Estimates for ideal, clean interfaces

Cu<sub>2</sub>ZnGeSe<sub>4</sub> (001) grown on CaHI (001) was studied in ML-predicted r2SCAN+rVV10, where its ideal work of separation (W<sub>sep</sub>) equals 0.33 J/m^2.

Co<sub>2</sub>MnSi (111) grown on TiAl<sub>3</sub> (112) was studied in ML-predicted r2SCAN+rVV10, where its ideal work of separation (W<sub>sep</sub>) equals 3.9 J/m^2.

Within ML-predicted r2SCAN+rVV10, TiSi<sub>2</sub> (001) (Fddd) grown on SrCaSi (001) (remark: this method failed a lab check: work of separation) is found to have an ideal work of separation (W<sub>sep</sub>) of 1.61 J/m^2.

Co<sub>2</sub>FeSi (110) grown on NaMgAs (101) was studied in ML-predicted r2SCAN+rVV10 (remark: this method failed a lab check: work of separation), where its ideal work of separation (W<sub>sep</sub>) equals 1.22 J/m^2.

monoclinic BiVO<sub>4</sub> (010) grown on B (01-12) was studied in ML-predicted r2SCAN+rVV10, where its ideal work of separation (W<sub>sep</sub>) equals 3.29 J/m^2.

Within ML-predicted r2SCAN+rVV10, PbTe (100) grown on Ag<sub>2</sub>O (100) is found to have an ideal work of separation (W<sub>sep</sub>) of 1.5 J/m^2.

Within ML-predicted r2SCAN+rVV10, Nb<sub>2</sub>GaC (0001) grown on LaCuO<sub>3</sub> (11-20) is found to have an ideal work of separation (W<sub>sep</sub>) of 6.37 J/m^2.

Pbam Ru5Si3(100) on Cmc21 SrBi2Ta2O9(100) was studied in ML-predicted r2SCAN+rVV10 (remark: this method failed a lab check: work of separation), where its ideal work of separation (W<sub>sep</sub>) equals 2.11 J/m^2.